Approximate values: calculated results with some random noise added.

Method: approximate hybrid DFT (HSE06); property: transition level above valence band (0/-1); structure: the Al_Ga–Be_Ga center in beta-gallium oxide (C2/m, No. 12); value: 1.55 eV.
The approximate hybrid DFT (HSE06) value of the transition level above valence band (-1/-3) for the Sr_Hf–Y_Zr center in ordered Hf₀.₅Zr₀.₅O₂ (Pc, No. 7, ordered alloy) is 1.58 eV.
Evaluating the transition level above valence band (0/-1) for F on O's site next to F on O's site in ZrSiO4 (I41/amd) (remark: F_O–F_O(0) has rearranged away from the named sites; the host may rearrange around F_O–F_O(0); the host may rearrange around F_O–F_O(-1)) with approximate hybrid DFT (HSE06) gives about 6.28 eV.
Estimated transition level above valence band (+2/0) for the N_C–Fᵢ center in 4H-silicon carbide (approximate hybrid DFT (HSE06)): 0.4 eV.
With exchange and correlation described by approximate PBE0, the transition level above valence band (0/-1) for Hf on Al's site next to Li on Al's site in wurtzite AlN (P63mc) is 2.2 eV.
